- La$_7$YMg$_4$ZnRu$_7$ (Cmmm, #65): ML-r2SCAN intensity reflection coefficient at 633 nm 57.3 %
- Sc$_2$RuV$_3$ (R$\bar{3}$m, #166): ML-r2SCAN Im ε$_{inter}$ at ħω = 2 eV 30.0